Predictions of a model fitted to DFT (not first-principles results).

Formula & Theory & Result \\
\hline
melt-quenched amorphous Ti-Si-O-N (cation ratio Ti:Si = 51:49, N/(N+O) = 0.21) & an ML model of a learned potential & volumetric mass density 3.28 g/cm3 \\
YTaO4 (−111) (M′-fergusonite structure) covered by Zn (0001) & ML-r2SCAN+rVV10 with HSE06 band edges & Schottky barrier Φ_n 1.46 eV \\